These calculated values have been blurred a little, so none is exact.

For an amorphous Ti0.50(Si,Ge)0.50 contact on Si0.5Ge0.5 (sample 16) with B next to 3 Ti, 2 Ge and 4 Si atoms at void site 2 of the film, we find the approximate HSE06 with spin–orbit coupling ΔSBH for electrons to be about -0.10 eV.
Turning to the rhombohedral gallium oxide (01-12)/orthorhombic perovskite lanthanum chromite (110) heterojunction, the approximate r2SCAN+rVV10 with HSE06 band edges valence band offset ΔEv (positive if lower in LaCrO3) amounts to -1.46 eV.
For a system consisting of Ti with Co in solid solution (500 K), the approximate DFT (r2SCAN) grain boundary segregation free energy is about -1.0 eV.
For substitutional Ga on Si site 1 of plane 2, with 4 Si nearest neighbors, in sample 23 of an amorphous Ti0.50Si0.50 contact to Si, the ΔSBH for electrons at the approximate r2SCAN (VASP, relaxed, force limit: 0.01) level of theory is 0.2 eV.
Based on approximate DFT (r2SCAN), the minimum energy found with respect to the nearest pair for charge +3 and defect–defect distance 3.91 Å for a substitutional F impurity at the O site complexed with an O vacancy defect in antiferrodistortive strontium titanium trioxide (remark: sensitive to the host's soft mode; the perfect host can distort, which the reference lacks) is estimated at about 1.1 eV.
With exchange and correlation described by approximate DFT (r2SCAN), the impurity segregation energy (interface minus bulk GaAs) for F_i at the Al0.5Ga0.5As/GaAs(001) heterointerface (0.78×10¹⁴ per cm²) is about -0.8 eV.
The approximate r2SCAN+rVV10 with HSE06 band edges number for the valence band offset ΔEv (positive if lower in LaOBr) of 1L-lanthanum oxybromide/1L-molybdenum disulfide (remark: this method failed a lab check: barrier for holes) is 1.76 eV.
Applied to SnSe on BiOI (remark: unreliable, as it has next to no gap), approximate r2SCAN+rVV10 with HSE06 band edges gives the conduction band offset ΔEc (positive if lower in BiOI) as about 1.88 eV.
The approximate hybrid DFT (HSE06) result for the transition level ε(+4/+2) measured from the VBM of an oxygen divacancy in HfSiO4 (hafnium(IV) silicate) (I41/amd, tetragonal) is 3.26 eV.
For Ga on Zr's site next to Hf on Zr's site in monoclinic ZrO2 (P21/c), the transition level ε(0/-1) measured from the VBM expected from approximate hybrid DFT (HSE06) is about 1.04 eV.
For the Em (3D) of Zr migration by the vacancy mechanism in Sc2O3 (Ia-3, bixbyite, on Sc's site, paired with a vacancy of Sc, charge -2), approximate hybrid DFT (HSE06) yields about 3.13 eV.
Going by approximate r2SCAN+rVV10 with HSE06 band edges, the conduction band offset ΔEc (positive if lower in Cu3TaS4) for the cubic silicon (100)/cubic copper tantalum sulfide (100) heterojunction should be about -0.58 eV.
For reference, the approximate DFT (r2SCAN) unrelaxed Wad for the amorphous hafnium oxide–crystalline TaZrN2 interface, with 7 O/nm² at the interface (remark: a learned potential made the glass) is about 4.49 J/m2.
For Bi2Te3 on MoSSe (remark: this method failed a lab check: barrier for holes), the approximate r2SCAN+rVV10 with HSE06 band edges valence band offset ΔEv (positive if lower in Bi2Te3) is about 0.24 eV.
The approximate hybrid DFT (HSE06) result for the binding energy (neutral defects, > 0 is attractive) of Ga on Al's site next to Si on Al's site in α-Al2O3 (R-3c) is 0.3 eV.
For a substitutional Al impurity at the Si site complexed with a substitutional P impurity at the Si site in zircon (ZrSiO4), approximate hybrid DFT (HSE06) gives the binding energy (neutral defects, > 0 is attractive) as about 5.6 eV.
